These notes report only estimates from a machine-learned model of what the named methods would give, not calculations or measurements. Some random noise has been added.

The surrogate r2SCAN data give the work of separation (relaxed, with the impurity staying on whichever surface gives the lower energy) for the Pt(111)/A-type sesquioxide-type La2O3(0001) junction incorporating B at 9.6 atoms per nm² (remark: not checked against measurements) as 2.1 J/m2.
Here the work of separation after relaxation for the interface between Al3Sc(111) and SiC(11-20) (4H structure) containing B impurities at 5.6e14 cm⁻² (remark: not checked against measurements) is given by surrogate r2SCAN as 2.28 J/m2.
The entry for Ru(0001) on anti-CdI2-type Ta2C(01-12) with H at an areal density of 2.2 nm^-2 where the two meet (remark: not checked against measurements) records the surrogate r2SCAN relaxed separation energy per unit area as 3.4 J/m2.
At the surrogate r2SCAN level, the separation energy per unit area (after relaxation, impurity kept on the side that minimizes the energy) for N-ended Ti3AlN(001) (antiperovskite structure) coated with Cr(110), with 10.9 atoms/nm² of B at the boundary (remark: not checked against measurements) is 4.9 J/m2.
The surrogate r2SCAN+rVV10 result for the relaxed film-substrate work of separation of Cu3Au(111) in contact with TiSi2(111) (C49 structure) across an interface containing 1.3e15 B atoms per square centimetre (remark: this method has passed no lab check, and failed one on pairs that react) is about 2.1 J/m².
The surrogate r2SCAN+rVV10 data give the interfacial work of separation for an interface holding O at an areal density of 6.0 nm^-2 between TiN(001) and CrB-type NbB(010) (remark: this method has passed no lab check, and failed one on pairs that react) as 1.9 J/m2.
